Formula  Symmetry  Theory  Energy of formation [eV per atom]
Zr15Sc7Nb2Ir10  R3m  ML-r²SCAN  -0.7
CsAgZn12Al2  P-4m2  ML-r2SCAN+rVV10  0.0